# Values estimated by a neural network

* Ce (001)/Si3N4 (10−10) (β-silicon nitride type) stack: ML-r2SCAN+rVV10 with HSE06 band edges electron barrier 2.97 eV
* a-Ge0.58Sb0.08Te0.06S0.28: ML-r2SCAN (remark: a learned potential made the glass) static dielectric constant 23.6
* Ga0.625Al0.375Sb/In0.25Ga0.75As0.5Sb0.5 heterostructure (substrate: AlSb(001)): ML-HSE06 with spin–orbit coupling (remark: this method failed a lab check) electron barrier from the first layer into the second -0.81 eV
* C12H18N2O4(100) (P2_1), from the bulk band edges: ML-r2SCAN ionization energy 5.66 eV
* CoAs3 (Im-3), C on As's site, in the growth that favours it most: ML-r2SCAN with HSE06 band edges (remark: further charges may be stable) formation energy with Fermi level in mid gap 3.27 eV
* a-Ge0.66Si0.22Ga0.12O1.94: ML-r2SCAN+rVV10 (remark: a learned potential made the glass) Young's modulus 48.8 GPa
* CaSnO3 (R-3c): ML-HSE06 electronic permittivity 3.69
* Nd3BiO3 (R3): ML-r2SCAN static dielectric constant 25.3
* pectolite (NaCa2Si3O8(OH)), Al dopant on a Si site (Al_{Si}): ML-HSE06 (remark: further charges may be stable) transition level above valence band (+1/0) 0.11 eV
* 2L-GeMn2Te4: ML-r2SCAN+rVV10 (remark: this method failed a lab check) work of separation 0.352 J/m²
* Ga2Te5(010) (C2/m): ML-r2SCAN+rVV10 ionization energy 5.07 eV
* TlScSiS4 (P2_1), Tl antisite on the Sc site (Tl_{Sc}): ML-HSE06 (remark: further charges may be stable) transition level above valence band (0/-1) 1.12 eV